Neural-network predictions for known or invented materials:

[ML-DFT (r2SCAN)] lanthanum in aluminum at 550 K: free energy of solute segregation to grain boundaries = -1.81 eV
[ML-DFT (r2SCAN)] Zn in Ni at 650 K: free energy of solute segregation to grain boundaries = -0.17 eV
[ML-DFT (r2SCAN)] tungsten in palladium at 750 K: free energy of solute segregation to grain boundaries = -0.15 eV
[ML-DFT (r2SCAN)] V in Ti at 800 K: free energy of solute segregation to grain boundaries = -0.24 eV